A machine-learned model estimated all of the following values to approximate the stated functional; they are not calculations or measurements. Some random noise has been added.

Modelling TiN(001) on TaN-terminated Ta<sub>2</sub>N(11-21) with an amount of Cl equivalent to 0.46 ML trapped beneath the film (remark: not checked against measurements) with estimated DFT-r2SCAN, one finds that the relaxed adhesion energy (work per area to split the interface, minimized over which surface keeps the impurity) is 0.2 J m⁻².
Entry for a vacancy of O next to Au on Sn's site in alpha-SnO (P4/nmm): estimated DFT-HSE06 pair binding energy (positive if bound) for neutral defects = 1.2 eV.
What does estimated DFT-r2SCAN give for the relaxed work of separation of an overlayer of Cd(0001) on LaOBr(001) with H at 0.42 monolayer coverage at the buried interface (remark: not checked against measurements)? 0.1 J m⁻².
The segregation energy obtained with estimated DFT-r2SCAN for the Se-on-Si substitution at the buried interface of Sn-covered Si(110) (remark: an idealized interface) is about -1.44 eV.
At the estimated r²SCAN+rVV10 level, the interfacial work of separation for the Mo(110)/B-terminated TiB<sub>2</sub>(0001) stack with N at 0.94 monolayer coverage between the layers (remark: this method has passed no lab check, and failed one on pairs that react) is about 2.6 J m⁻².
Going by estimated DFT-r2SCAN, the interfacial work of separation for Ag(111) deposited over 1.2e15 B atoms per square centimetre on C49-structured TiSi<sub>2</sub>(111) (remark: not checked against measurements) should be 1.2 J m⁻².
Evaluating the complex binding energy for neutral pair from neutral constituents (energy cost of separating the pair) for a pair made of a Mo dopant on a Ga site and a P dopant on a Ga site in monoclinic gallium sesquioxide with estimated DFT-HSE06 gives -0.3 eV.
Density functional theory with estimated DFT-HSE06 puts the Eb (neutral pair from neutral constituents, energy cost of separating the pair) for the La-C pair (LaGe–CO) in quartz-type GeO2 at 1.9 eV.
If estimated DFT-r2SCAN is used for an overlayer of Cu(111) on Li<sub>2</sub>SiO<sub>3</sub>(100) with S at 1/4 monolayer coverage at the buried interface (remark: not checked against measurements), the resulting interfacial work of separation (both surfaces relaxed, impurity retained by the one that binds it more strongly) is 0.05 J m⁻².
